Predictions of a model fitted to DFT for real and hypothetical materials (not simulated directly).

ML-DFT-r2SCAN run on orthorhombic Li2AgRhF8 [Cmmm] finished: hole mass = 5.6 m₀
ML-DFT-r2SCAN run on LiSrYH4F2 [I4mm] finished: hole mass = 0.51 m₀
ML-r2SCAN+U+rVV10 run on monoclinic Bi2ZnCrO6 [Cm] finished: hole mass = 3.05 m₀
ML-r2SCAN+rVV10, averaged at 300 K run on orthorhombic TlSbTeO6 [Ima2] finished: avg. mh* = 2.91 m₀
ML-r2SCAN+rVV10 run on Co14H42CuN4O16 [C2] finished: hole mass = 21.3 m₀
ML-DFT-r2SCAN run on orthorhombic Pu2ThO6 [Immm] finished: hole mass = 4.4 m₀
ML-DFT-r2SCAN run on monoclinic K3In7Cu6Te3S12 [C2] finished: hole mass = 1.40 m₀
ML-DFT-r2SCAN run on triclinic Sr2HClO6 [P1] finished: hole mass = 8.6 m₀
ML-DFT-r2SCAN run on triclinic Ni3(BS3)2 [P-1] finished: hole mass = 1.81 m₀
ML-DFT-r2SCAN run on orthorhombic ZnSiP2 [Pna21] finished: hole mass = 0.52 m₀
ML-r2SCAN+rVV10 run on rhombohedral Rb6GeAs4Se13 [R3] finished: hole mass = 5.1 m₀
ML-r2SCAN+rVV10 run on rhombohedral Bi2MnS4 [R-3m] finished: hole mass = 1.25 m₀